Estimated by a model fitted to DFT

monoclinic ZrO2, Fe_i defect paired with Ca occupying one Zr site at nearest-neighbour distance
functional: surrogate HSE06
pair binding energy (Ca_Zr(-2) + Fe_i(+3) → Ca_Zr–Fe_i(+1)): 1.83 eV

HfZrO4 (space group Pc), O vacancy adjacent to P on the Hf sublattice, an ordered alloy
functional: surrogate HSE06
binding energy (positive if they attract) (P_Hf(-3) + v_O(0) → P_Hf–v_O(-3)): 1.33 eV

quartz (SiO2) (space group P3221), interstitial F atom paired with a single Fe interstitial at nearest-neighbour distance
functional: ML-estimated HSE06
Fermi-level-dependent binding energy at the valence band's top: 0.04 eV

beta-Ga2O3 (space group C2/m), Te on O's site next to interstitial Ga
functional: estimated HSE06
binding energy (positive if they attract) (Fermi level at the host's own trapped hole's level): -2.25 eV